At the ML-r2SCAN level, an isolated Mo solute atom in Ti (space group P63/mmc) shows an enthalpy of solution from the pure element of 0.59 eV.
At the ML-r2SCAN level, crystalline Tc3PtN4/a-HfO2, interfacial oxygen 7 nm⁻² (remark: a learned potential made the glass; this method failed a lab check) shows a WF_eff of 5.61 eV.
According to ML-r2SCAN+rVV10, K2ZnZrSe4 (space group Cm) has a formation enthalpy of -1.39 eV per atom.
At the ML-PBEsol level, Zr6GePd3C3 (space group P63/mmc) shows an intrinsic resistivity at 300 K of 69 uOhm cm.